ML estimates for real and hypothetical materials (not calculations).

1. Ba4ZrS6 (space group Pnnm): ML-r2SCAN+rVV10 bulk modulus K 47.6 GPa